# Values estimated by a neural network (not calculations)

Crystal  Theory  Remark  Result
P-3m1 ThCu2P2(0001) on F-43m GaN(111)A, fit 2  ML-r2SCAN+rVV10 with HSE06 band edges  -  VBO (ThCu2P2 − GaN) 1.85 eV
Fm-3m HgF2(110) on R-3m RbNdO2(10-14)  ML-r2SCAN+rVV10 with HSE06 band edges  4f levels left out  VBO (HgF2 − RbNdO2) -1.56 eV
SrSiO3(11-1) (C2/c)/BaSnO3(110) (Pm-3m) heterostructure  ML-r2SCAN+rVV10 with HSE06 band edges  -  VBO (SrSiO3 − BaSnO3) -0.61 eV
P63/mmc BN(0001) on P63/mmc CaIn2P2(0001), fit 3  ML-r2SCAN+rVV10 with HSE06 band edges  -  VBO (BN − CaIn2P2) -2.86 eV
Na2Se(110) (Fm-3m)/Sn2S3(001) (Pnma) heterostructure  ML-r2SCAN+rVV10 with HSE06 band edges  -  VBO (Na2Se − Sn2S3) -0.58 eV
Rb2PtC2(11-20) (P-3m1)/InSb(110) (F-43m) heterostructure  ML-r2SCAN+rVV10 with HSE06 band edges  -  VBO (Rb2PtC2 − InSb) -0.26 eV
K2PtCl6(100) (Fm-3m)/LiF(100) (Fm-3m) heterostructure  ML-r2SCAN+rVV10 with HSE06 band edges  -  VBO (K2PtCl6 − LiF) 2.90 eV
Ge2As2Te5(0001) (P-3m1)/Al2O3(0001) (R-3c) heterostructure, fit 2  ML-r2SCAN+rVV10 with HSE06 band edges  -  VBO (Ge2As2Te5 − Al2O3) 2.22 eV
CaO(100) (Fm-3m)/Na2HgO2(001) (I4/mmm) heterostructure, fit 3  ML-r2SCAN+rVV10 with HSE06 band edges  -  VBO (CaO − Na2HgO2) 0.13 eV
C2/m MgMoO4(010) on P63mc GaN(10-10)  ML-r2SCAN+rVV10 with HSE06 band edges  -  VBO (MgMoO4 − GaN) -1.99 eV
NdSe2(100) (P21/c)/PtAs2(110) (Pa-3) heterostructure  ML-r2SCAN+rVV10 with HSE06 band edges  4f levels left out  VBO (NdSe2 − PtAs2) -0.05 eV
NdOCl(001) (P4/nmm)/SrAgP(10-10) (P63/mmc) heterostructure  ML-r2SCAN+rVV10 with HSE06 band edges  4f levels left out  VBO (NdOCl − SrAgP) -4.56 eV
Al2O3(01-12) (R-3c)/Cu3TaSe4(100) (P-43m) heterostructure  ML-r2SCAN+rVV10 with HSE06 band edges  -  VBO (Al2O3 − Cu3TaSe4) -2.35 eV
P63mc AlN(10-10) on F-43m GaP(100)  ML-r2SCAN+rVV10 with HSE06 band edges  -  VBO (AlN − GaP) -1.97 eV
AgScSe2(0001) (P-3m1)/Rb2O(110) (Fm-3m) heterostructure, fit 3  ML-r2SCAN+rVV10 with HSE06 band edges  -  VBO (AgScSe2 − Rb2O) 0.06 eV
BeTe(110) (F-43m)/ZnS(110) (F-43m) heterostructure  ML-r2SCAN+rVV10 with HSE06 band edges  -  VBO (BeTe − ZnS) 1.53 eV
GaN(0001)A (P63mc)/ZnS(110) (F-43m) heterostructure  ML-r2SCAN+rVV10 with HSE06 band edges  -  VBO (GaN − ZnS) -0.55 eV
F-43m ZnSe(111)B on R-3m Bi2Te3(0001), fit 2  ML-r2SCAN+rVV10 with HSE06 band edges  -  VBO (ZnSe − Bi2Te3) 0.33 eV
NaCl(110) (Fm-3m)/As2Se3(010) (P21/c) heterostructure  ML-r2SCAN+rVV10 with HSE06 band edges  -  VBO (NaCl − As2Se3) -2.08 eV
NaBr(100) (Fm-3m)/KMgF3(100) (Pm-3m) heterostructure, fit 3  ML-r2SCAN+rVV10 with HSE06 band edges  -  VBO (NaBr − KMgF3) 3.18 eV
Mg2Ge(110) (Fm-3m)/PtO2(010) (Pnnm) heterostructure  ML-r2SCAN+rVV10 with HSE06 band edges  -  VBO (Mg2Ge − PtO2) 1.19 eV
NaBiO3(0001) (R-3)/Cs2SnCl6(110) (Fm-3m) heterostructure  ML-r2SCAN+rVV10 with HSE06 band edges  -  VBO (NaBiO3 − Cs2SnCl6) 1.07 eV
AgAlTe2(101) (I-42d)/Bi4Si3O12(110) (I-43d) heterostructure  ML-r2SCAN+rVV10 with HSE06 band edges  -  VBO (AgAlTe2 − Bi4Si3O12) 2.41 eV
ZnGeN2(100) (Pna21)/FeAs2(001) (Pnnm) heterostructure  ML-r2SCAN+rVV10 with HSE06 band edges  -  VBO (ZnGeN2 − FeAs2) -1.16 eV
TaVO5(100) (Pnma)/C(110) (Fd-3m) heterostructure  ML-r2SCAN+rVV10 with HSE06 band edges  -  VBO (TaVO5 − C) -1.59 eV
K2Se(110) (Fm-3m)/ScVO4(100) (I41/amd) heterostructure  ML-r2SCAN+rVV10 with HSE06 band edges  -  VBO (K2Se − ScVO4) 2.70 eV
Sb2Te2Se(0001) (R-3m)/SiO2(10-10) (P3221) heterostructure  ML-r2SCAN+rVV10 with HSE06 band edges  -  VBO (Sb2Te2Se − SiO2) 4.05 eV
F-43m AlAs(110) on Fm-3m AgCl(110)  ML-r2SCAN+rVV10 with HSE06 band edges  -  VBO (AlAs − AgCl) 1.75 eV
SrSi6N8(100) (Imm2)/Zn2SnO4(100) (Imma) [spinel (110)] heterostructure  ML-r2SCAN+rVV10 with HSE06 band edges  -  VBO (SrSi6N8 − Zn2SnO4) 0.95 eV
NaYS2(10-14) (R-3m)/Si3N4(10-10) (P31c) heterostructure, fit 2  ML-r2SCAN+rVV10 with HSE06 band edges  -  VBO (NaYS2 − Si3N4) 0.34 eV
ZnTe(110) (F-43m)/Ag2SiO3(001) (P212121) heterostructure  ML-r2SCAN+rVV10 with HSE06 band edges  -  VBO (ZnTe − Ag2SiO3) 1.03 eV
HfS2(0001) (P-3m1)/Ag2ZnSnS4(110) (I-42m) heterostructure, fit 2  ML-r2SCAN+rVV10 with HSE06 band edges  -  VBO (HfS2 − Ag2ZnSnS4) -0.56 eV